None of the values below was calculated or measured; each is a machine-learned estimate of what the named method would yield. Some random noise has been added.

This section concerns a complex of Ge occupying one B site and Cl at a site normally held by N at nearest-neighbour separation in bulk hexagonal BN (remark: all defects neutral), whose defect-pair binding energy in ML-predicted HSE06 is 4.8 eV.
Density functional theory with ML-predicted HSE06 puts the sequential binding energy (energy with which the preformed neutral cluster holds one further neutral interstitial) for the defect in Si (Fd-3m) made by adding one Au atom in an interstitial position to a vacancy whose nearest neighbours include two Bi at 3.2 eV.
Note on a dopant-vacancy complex of composition As3V in Ge (Fd-3m) after capturing a single Cr interstitial: incremental binding energy (separate cluster and interstitial minus the combined complex, all neutral) with ML-predicted HSE06 is 2.8 eV.
The ML-predicted r2SCAN data give the relaxed work of separation (impurity left on the energetically preferred surface) for α-MoB-type MoB(112) covered first with 9.1 N atoms per square nanometre and then with TiN(001) (remark: not checked against measurements) as 1.2 J/m².
Result for a single S atom replacing Si at the YB12/Si(110) interface (remark: an idealized interface), ML-predicted r2SCAN level, dopant segregation energy (positive if the dopant prefers the semiconductor interior to every interface site): -2.0 eV.
Method: ML-predicted r2SCAN+rVV10; property: relaxed film-substrate work of separation; structure: the Pb(111)/B-ended aluminium diboride-type ZrB2(0001) interface with S at 7.7 atoms per nm² (remark: this method has passed no lab check, and failed one on pairs that react); value: 1.4 J/m².
